Estimates, from a fitted model

Columns: ML-estimated highest phonon frequency [cm-1]; ML-estimated volume per atom [Å^3]
Cr3O4 | 657 9.74
Na13.6K0.4Mn2O9 | 495 14.48
LaO2 | 689 14.99
NCl3 | 995 25.0
SmCo0.94Fe0.06O2.982 | 663 10.66
Ta11Rb4O30 | 991 14.58
Cr2Nd2C3 | 773 14.33
Au3HoCl12 | 396 27.5
Na4Cu4Te2MoO15 | 833 12.66
MgH2SeO5 | 2611 10.55
KAg(HgN)2 | 614 21.1
Ag3CsTe2 (#12) | 152 29.8
Be0.82Zn0.18Se | 567 18.03
Zn4Te3H4N4O18 | 2296 11.90
PrSe3Fe (#62) | 241 22.4
Ba2SrSc2O6 | 677 16.00